hexagonal praseodymium bromide (10-10) grown on trigonal magnesium iodide (0001)
functional: ML-r²SCAN+rVV10
remark: this method failed a lab check
separation work: 0.13 J/m²

pentamolybdenum trisilicide/zinc sulfide (001) interface
functional: ML-r2SCAN
γ_int: 1.63 J/m²

FeCoPt3W in Pm-3m, No. 221
functional: ML-r2SCAN
room-temperature resistivity: 25.4 μΩ·cm

single-layer bismuth telluride on a Td-WTe2 electrode
functional: ML-r²SCAN+rVV10
unrelaxed W_sep: 0.25 J/m²

Ni4B2S6O25 in P-3, No. 147
functional: ML-r²SCAN+U
modulus of rigidity: 48.8 GPa

Ag2MgHfO4 in I-4, No. 82, magnesium vacancy (V_Mg)
functional: ML-HSE06
remark: further charges may be stable
(+/0) CTL above the VBM: 0.30 eV

Hg0.1875Mg0.8125S0.4375Se0.1875Te0.375/Zn0.125Cd0.5625Mg0.3125Se on ZnTe(001)
functional: ML-HSE06 + spin-orbit coupling
remark: this method failed a lab check
conduction-band offset (Zn0.125Cd0.5625Mg0.3125Se minus Hg0.1875Mg0.8125S0.4375Se0.1875Te0.375): -0.29 eV

ordered Mg0.25Zn0.75SiP2 in P-4, No. 81
functional: ML-r²SCAN+rVV10
remark: without LO-TO splitting
highest Γ-point phonon frequency: 496 cm⁻¹

orthorhombic vanadium monoboride (010) grown on orthorhombic potassium aurate (010)
functional: ML-r²SCAN+rVV10
remark: this method failed a lab check
separation work: 2.07 J/m²

Eu2AuGe3(102) in Fmmm, No. 69
functional: an ML model of the study of adsorption in HSE06+D4 (starting from r²SCAN+rVV10's structures)
energy change on hydrogen adsorption using the HSE06 hybrid functional with Grimme's D4 dispersion: -0.41 eV

amorphous Sb-Si-Te-Se (25 at.% Si, 25 at.% Te and 6 at.% Se, balance Sb)
functional: ML-r²SCAN with HSE06's shift
remark: a learned potential made the glass; this method failed a lab check
predicted Tauc gap: 0.48 eV

ordered Ca0.5Ba0.5Dy2O4 in Pmc2_1, No. 26
functional: ML-PBE0
optical permittivity ε_opt: 3.76

cubic tantalum carbide (100) grown on cubic tin telluride (110)
functional: ML-r²SCAN+rVV10
remark: this method failed a lab check
separation work: 0.84 J/m²

strontium titanate in Amm2, No. 38, neutral titanium vacancy (V_Ti), Ti-rich
functional: ML-r2SCAN
E_form: 14.21 eV

amorphous Co-Ni-Hf-Fe (16 at.% Ni, 15 at.% Hf and 14 at.% Fe, balance Co)
functional: ML-r2SCAN
remark: a learned potential made the glass
formation energy per atom: -0.05 eV per atom

C2H8AgN2O4Re in P-1
functional: ML-r²SCAN+rVV10
formation enthalpy: -0.63 eV per atom

a-Hf0.9Ba0.1O1.9 on top of gallium nitride
functional: ML-r²SCAN with hybrid band edges
remark: a learned potential made the glass; this method failed a lab check
electron tunneling barrier: 1.98 eV

amorphous Ge-Ca-O (cation ratio Ge:Ca = 78:22)
functional: ML-r²SCAN+rVV10
remark: a learned potential made the glass
density (d): 3.99 g/cm³

interface of Ba0.5Pb0.5Hf0.5Ti0.5O3 with sodium tantalate, coherently strained to (001)-oriented PbHf0.75Sn0.25O3
functional: an ML model of a dielectric-dependent hybrid + spin-orbit coupling
remark: this method failed a lab check
conduction-band offset (NaTaO3 minus Ba0.5Pb0.5Hf0.5Ti0.5O3): -0.31 eV

largely disordered Tc3Zr gate electrode on a-ZrO2
functional: ML-r2SCAN
remark: a learned potential made the glass; this method failed a lab check
eWF: 3.90 eV

zinc tungstate(11-1) in P-1, No. 2, from the bulk band edges
functional: ML-r2SCAN
ionization energy: 7.84 eV

amorphous Al-Zr-Te-O (cation ratio Al:Zr:Te = 63:32:5)
functional: ML-r2SCAN
remark: a learned potential made the glass
total dielectric constant (electronic + ionic): 13.6

Na5Nb12N20(001) in C2/m, No. 12
functional: an ML model of the study of adsorption in HSE06 (starting from r²SCAN's structures)
HSE06 adsorption energy of O: 0.81 eV

LaNbF7(30-1) in C2/c, No. 15, from the bulk band edges
functional: ML-r²SCAN+rVV10
ionization energy: 5.15 eV

Hf(0001) on LiGaO2(010) (β-NaFeO2 structure)
functional: ML-r²SCAN+rVV10 with HSE06 band edges
Schottky barrier to the conduction band: 0.73 eV

Mn2AuAs(111) in Cmcm, No. 63
functional: ML-r2SCAN
work function φ: 4.37 eV

crystalline Tc3Ta gate electrode on a-Al2O3
functional: ML-r2SCAN
remark: a learned potential made the glass
rigid work of separation: 2.53 J/m²

Au5Sb4 in I4/m, No. 87
functional: ML-r2SCAN
intraband plasma frequency: 5.37 eV

Au5Sb3 in P4/mmm, No. 123
functional: ML-r2SCAN
predicted band-gap energy: 0.00 eV

HfOBr2 in Imm2, (112) surface
functional: ML-r²SCAN+rVV10
surface formation energy: 0.34 J/m²

bilayer CuSe
functional: ML-r²SCAN+rVV10
remark: this method failed a lab check
interfacial work of separation: 0.374 J/m²

hafnium trialuminide/indium arsenide (100) interface
functional: ML-r²SCAN with HSE06 band edges
remark: this method failed a lab check
Schottky barrier to the conduction band: -0.49 eV